Output of a DFT surrogate (not first-principles results)

C9Li6F3POS [P21] by ML-r2SCAN+rVV10 -> single-crystal elastic constant C13 22 GPa